crystal	symmetry	system	functional	remark	result
Na3Tm2InSe6	C2/m, monoclinic	Na-site Mg (Mg_Na)	ML-HSE06 hybrid DFT	further charges may be stable; 4f levels left out	E(+1/0) - E_VBM 2.15 eV
amorphous Hf0.52Ta0.38Ba0.1Ox	-	-	ML-r2SCAN with HSE06's shift	a learned potential made the glass; this method failed a lab check	estimated Tauc gap 4.98 eV
amorphous SiO2–HfO2 dielectric stack incorporating a layer of Sm–Te–O with cation fractions of 50% Sm and 50% Te	-	-	ML-r2SCAN meta-GGA	a learned potential made the glass; this method failed a lab check; the HfO2 is largely crystalline	ΔVt -0.532 V
rocksaline MgMoN2 (0001) with a rhombohedral RbSmO2 (10-14) overlayer	-	-	ML-r2SCAN+rVV10	this method failed a lab check	work of separation 1.71 J/m2
Sr2YNi2TaO8	P4/mmm, tetragonal	-	ML-r2SCAN meta-GGA	-	formation enthalpy -2.74 eV per atom
Li3Y2ScSe3S3	C2/m, monoclinic	-	ML-HSE06 hybrid DFT	-	estimated energy band gap 2.40 eV
SbSiTe3	R-3, rhombohedral	H interstitial (H_i), in the growth that favours it most	ML-r2SCAN+rVV10 with HSE06 band edges	further charges may be stable	formation energy for EF in the middle of the band gap 1.31 eV
rhombohedral RbHoS2 (11-20) with a rhombohedral CrGeTe3 (0001) overlayer, lattice match 2	-	-	ML-r2SCAN+rVV10	this method failed a lab check	work of separation 0.29 J/m2
rubidium indium diselenide	I-42d, tetragonal	-	ML-r2SCAN, quasi-harmonic to first order	-	αV/3 at 300 K (r2SCAN) 19.3 ppm/K
Sb9O17	P-1, triclinic	-	ML-HSE06 hybrid DFT	-	hole mass 3.2 m_e
amorphous Hf-Mg-Al-O-N (cation ratio Hf:Mg:Al = 74:19:7, N/(N+O) = 0.11)	-	-	ML-r2SCAN+rVV10	a learned potential made the glass	formation energy E_f -3.35 eV per atom
HgZnS2	P-4m2, tetragonal	(112) face	ML-r2SCAN meta-GGA	-	surface energy per unit area 0.36 J/m2